Machine-learning estimates (not calculations)

Compound; Symmetry; System; Theory; Remark; Result
largely disordered HfPt on an amorphous ZrO2 substrate, interfacial oxygen 7 nm⁻²; -; -; ML-DFT-r2SCAN; a learned potential made the glass; unrelaxed work of separation 4.3 J/m²
a-Co0.28Fe0.24Ca0.06B0.42; -; -; ML-DFT-r2SCAN; a learned potential made the glass; density 6.3 g/cm³
Li2GeS3; Imm2; neutral Li vacancy, Li-rich; ML-DFT-r2SCAN; -; formation energy 3.6 eV
TiN(001) on SnO2(110) (rutile structure); -; -; ML-r²SCAN+rVV10 with HSE06 band edges; -; electron barrier -0.6 eV
BaTiO3/PbZrO3 interface, (001) orientation, at the in-plane lattice constant of NdScO3; -; -; an ML model of a dielectric-dependent hybrid with spin–orbit coupling; this method failed a lab check; hole barrier from the first layer into the second -0.5 eV
interface between amorphous Nb0.9Hf0.1O2.1N0.23 and Ga2AsP; -; -; ML-r²SCAN with hybrid band edges; "a learned potential made the glass; this method failed a lab check"; electron barrier 0.1 eV
Sr6BaSiO2; Fm-3m; -; ML-DFT-r2SCAN; -; formation energy -1.2 eV per atom
Mg2Ir2Al; P4/mbm; -; ML-DFT-r2SCAN; -; plasma frequency 4.2 eV